Estimates, from a fitted model

Columns: ML-estimated highest optical phonon frequency [wavenumbers]; ML-estimated energy of formation [eV atom⁻¹]; ML-estimated volume per atom [Å³ per atom]; ML-estimated linear thermal expansion coefficient [10⁻⁶/K]
Rb2Ba6Cu3Te4O21 770 -2.07 15.35 13.1
CaYb2S4 321 -2.25 23.1 11.2
MgF4 699 -2.26 12.52 21.8
BaFe2Sb2 231 -0.44 24.1 14.8
Pr6GdFe6CuO23 653 -2.67 11.95 9.2
MoAg(PS3)2 [P2/c] 647 -0.43 20.7 16.0
MoN2 962 -0.25 9.72 5.0
CsAuN2 1499 0.03 24.7 29.8
HgMo3O10 1004 -1.72 13.79 14.3
GeW2SeO9 1009 -1.80 13.62 9.9
K2PtCl3.8F0.2 355 -1.60 28.6 44.2
Mg1.25Ni0.75SiO4 961 -2.79 9.85 9.9
Ga2PtO5 761 -1.59 10.68 7.3
ScI3 248 -1.40 38.3 24.7
C0.75N0.25 2009 0.19 11.20 13.1
Rb2NaTl0.99Si0.01F6 488 -2.67 16.77 27.7
MoH8Se4As2 2086 -0.14 16.10 22.9
Al2TeO6 854 -2.48 9.53 5.3
GaO 635 -1.99 14.67 7.7
SnMoO4 772 -1.94 11.63 5.1
CsCa3CdBr9 239 -2.06 33.4 27.9
ScRhO3 663 -2.42 10.43 7.8
Sr4TlSi6Ag2 405 -0.44 24.0 13.6
ScNi2SbTe6 249 -0.48 25.8 15.0
YRu2CS 803 -0.73 14.98 8.8
HoVSe4 [I41/amd] 332 -1.20 24.5 10.6
In2Si4O11 1127 -2.74 13.22 5.9
Sr3Ga2Ni5O11 [F-43m] 687 -2.01 12.18 11.4
YSBr 308 -2.33 28.7 16.6
Ge0.8Sn0.2 [Fd-3m] 281 0.01 24.7 6.2
Sr2RuMoO6 [I4/m] 775 -2.37 12.26 9.4
W2I8O 499 -0.43 35.0 26.2